According to ML-r²SCAN, the interchange of one Mg atom and one P atom in MgNi2P4 (space group Fddd, #70) (charge: 0) has an energy to exchange two nearby atoms of 2.3 eV.

At the ML-r²SCAN level, the interchange of one Cl atom and one Dy atom in Dy(SeO3)Cl (space group Pnma, #62) (charge: 0) shows an energy to exchange two nearby atoms of 6.3 eV.

According to ML-r²SCAN, Y and N on each other's sites in Y3NO7 (space group Cmcm) (charge: 0) has an energy to exchange two nearby atoms of 4.5 eV.

At the ML-r²SCAN level, the interchange of one Te atom and one Sc atom in Sc2TeSe2 (space group R-3m, #166) (charge: 0) shows an energy to exchange two nearby atoms of 5.4 eV.

At the ML-r²SCAN level, the interchange of one Pb atom and one Te atom in PdPbTeO6 (space group P-31c, #163) (charge: 0) shows an energy to exchange two nearby atoms of 3.4 eV.

At the ML-r²SCAN level, Ti and Hf on each other's sites in Hf3TiN4 (space group R-3m) (charge: 0) shows an energy to exchange two nearby atoms of -0.1 eV.

According to ML-r²SCAN, the interchange of one Bi atom and one Ra atom in Ra2BiTaO6 (space group C2/m, #12) (charge: 0) has an energy to exchange two nearby atoms of 1.7 eV.

According to ML-r²SCAN, the interchange of one Pt atom and one Nb atom in TaPtNb (space group Pnma, #62) (charge: 0) has an energy to exchange two nearby atoms of 1.5 eV.